Surrogate-model predictions

According to estimated r²SCAN+rVV10, Pm-3m FeNi3(110) on I4/m Ti4O5(101) has a W_sep of 4.12 J/m².

At the estimated r²SCAN+rVV10 level, a cubic Co2FeAl(110)/cubic Pr2O3(110) junction (remark: this method failed a lab check: work of separation) shows a W_sep of 1.73 J/m².